Rough figures, taken from calculations and perturbed at random

With approximate HSE06, we obtain for an extra, interstitial F atom beside a C interstitial in 4H-SiC a -2/-3 level, VBM-referenced of 3.08 eV.

With approximate HSE06, we obtain for the +2 state of Mg(i) in BN (space group F-43m) (zinc-blende) an energy barrier for diffusion (excluding formation) (in all three dimensions) of 1.32 eV.

With approximate HSE06, we obtain for a complex of substitutional Ca on the Hf sublattice and W in place of one Hf atom in monoclinic HfO2 (space group P21/c) a thermodynamic charge transition level (-2/-3) from the valence band of 5.47 eV.

With approximate HSE06, we obtain for one Zr atom in place of a host Al atom and an extra N atom between lattice sites side by side in w-AlN a stabilization energy of the pair in Zr_Al(+1) + N_i(+1) → Zr_Al–N_i(+2) of -0.31 eV.

With approximate HSE06, we obtain for a complex of Hf on the Al site and an extra, interstitial O atom in α-Al2O3 a (+2/+1) level measured from the valence band maximum of 1 eV.

Calculations on a Ga atom occupying a Ge site next to an In atom occupying a Ge site in germanium with approximate HSE06 yield a transition level for 0/-1 relative to the VBM of 0.61 eV.

Calculations on one Cu atom in place of a host Ga atom as a nearest neighbour of Be at a site normally held by Ga in zinc-blende GaAs (space group F-43m) with approximate HSE06 yield a (-2/-3) level measured from the valence band maximum of 0.64 eV.

Calculations on interstitial Cu, q = +1 in GeO2 (α-quartz) with approximate r2SCAN yield a diffusion barrier (along [0 0 1]) of 0.33 eV.

With approximate HSE06, we obtain for the nearest-neighbour pair of one B atom in place of a host Ga atom and F at an interstitial site in alpha-GaN (remark: B_Ga–F_i can rearrange into a lower defect; F_i can rearrange into a lower defect) a pair binding energy at total charge -1 of -0.14 eV.

Calculations on F substituting for O next to substitutional Ta on the Hf site in HfZrO4 (space group Pc) (an ordered alloy) with approximate HSE06 yield a complex binding energy with E_F at mid-gap of -0.27 eV.

Calculations on F on O's site next to interstitial O in β-Ga2O3 with approximate HSE06 (remark: the host may rearrange around F_O–O_i(+1)) yield a stabilization energy of the pair in F_O(+1) + O_i(0) → F_O–O_i(+1) of 0.65 eV.

With approximate r2SCAN, we obtain for P(i) carrying total charge -1 in WS2 (space group P63/mmc) (bulk 2H) an activation energy for migration (within the (0 0 1) plane) of 2.2 eV.

With approximate HSE06, we obtain for interstitial H with a vacancy left by a missing Zn atom as its nearest neighbour in cubic ZnTe a neutral complex dissociation energy of 2.35 eV.

Calculations on the Hf_Si-Hf_Si complex in low quartz (SiO2) with approximate HSE06 yield a binding energy at E_F = the conduction band's bottom of 0.78 eV.

Calculations on a nearest-neighbor pair of interstitial O and a Ge_Si substitution in β-Si3N4 (space group P63/m) with approximate HSE06 yield a binding energy (positive if they attract) (between neutral defects) of -0.18 eV.

Calculations on the Ag_Zn-H_i complex in zinc-blende ZnS with approximate HSE06 yield a (0/-2) level measured from the valence band maximum of 2.92 eV.

With approximate r2SCAN, we obtain for the Ta_Co-V_Co pair in Co (hcp) a kinetic barrier to long-range diffusion (in all three dimensions) of 0.92 eV.

With approximate HSE06, we obtain for the V_O-V_O complex in cubic Sc2O3 (space group Ia-3) a binding energy (positive if they attract) (v_O(+2) + v_O(+2) → v_O–v_O(+4)) of -0.32 eV.

With approximate HSE06, we obtain for F at an O site paired with a Ti vacancy in anatase TiO2 (space group I41/amd) (remark: the host may rearrange around F_O–v_Ti(+1); the host may rearrange around v_Ti(0)) a charge-conserving binding energy for F_O(+1) + v_Ti(0) → F_O–v_Ti(+1) of 0.35 eV.

Calculations on B on Si's site next to a vacancy of Si in SiGe, ordered as zinc blende (the real alloy is random) with approximate HSE06 (remark: B_Si–v_Si can rearrange into a lower defect; B_Si(-1) can rearrange into a lower defect) yield an energy gain upon B_Si(-1) + v_Si(+1) → B_Si–v_Si(0) of 0.8 eV.

Calculations on N substituting for O and the Zn vacancy on neighbouring sites in InGaZnO4 (space group P2/m) (an ordered alloy) with approximate HSE06 (remark: the host may rearrange around N_O–v_Zn(+1); N_O–v_Zn can rearrange into a lower defect) yield a thermodynamic +1/-2 level above the valence band of 2.28 eV.

With approximate HSE06, we obtain for diffusing Cr interstitials in charge state +3 in bixbyite In2O3 (unpaired electrons: 3) (remark: r2SCAN's barrier changed by -0.30 eV from the smaller supercell to the larger, so it may not be converged in the cell's size) a diffusion barrier (in all three dimensions) of 1.05 eV.

Calculations on N on Se's site next to a vacancy of W in 2H-WSe2 (space group P63/mmc) with approximate HSE06 (remark: N_Se–v_W(0) is lower with its parts further apart; at or just beyond a band edge in HSE06) yield a thermodynamic +1/0 level above the valence band of 0.14 eV.

With approximate HSE06, we obtain for Al substituting for Si and In on the Si sublattice on neighbouring sites in diamond cubic Si (space group Fd-3m) a 0/-1 charge-state transition energy above the VBM of 1.14 eV.

With approximate HSE06, we obtain for a H atom at an interstitial site beside Si substituting for Al in zinc-blende AlAs a complex binding energy for total charge 0 of 0.76 eV.

Calculations on the H_i-H_i pair in zinc-blende GaP with approximate HSE06 yield an association energy for H_i(-1) + H_i(+1) → H_i–H_i(0) of 2.2 eV.

Calculations on germanium in place of one yttrium atom in cubic Y2O3 with approximate HSE06 yield an energy of the +1/-1 transition above the valence band top of 3.69 eV.

Calculations on a complex of a Li_Mg substitution and Li at a Mg site in rock-salt MgO with approximate HSE06 yield a E(-1/-2) − E_VBM of 1.25 eV.

Calculations on Cl atom at an interstitial site in charge state -1 in BAs (space group F-43m) (zinc-blende) with approximate HSE06 yield a migration barrier (in all three dimensions) of 1.66 eV.

Calculations on Ga substituting for Sn as a nearest neighbour of an interstitial H atom in rutile SnO2 with approximate HSE06 yield a complex binding energy for total charge 0 of 0.51 eV.

With approximate HSE06, we obtain for the V_Al defect with substitutional Si on the Al site as its nearest neighbour in rhombohedral LaAlO3 (space group R-3c) (remark: the host may rearrange around Si_Al–v_Al(+1)) a fixed-charge binding energy for Si_Al(+1) + v_Al(0) → Si_Al–v_Al(+1) of 0.83 eV.

With approximate HSE06, we obtain for a nearest-neighbor pair of Sn substituting for C and B on the C site in cubic diamond (C) a thermodynamic charge transition level (+1/0) from the valence band of 1.47 eV.